Estimated by a model fitted to DFT

hexagonal TaSi2(10-11) on top of orthorhombic ZrTe5(010) | surrogate r2SCAN+rVV10 | work of separation: 1.02 J/m²
monoclinic Pt3Si(110) on top of tetragonal NbTe4(100) | surrogate r2SCAN+rVV10 | work of separation: 1.35 J/m²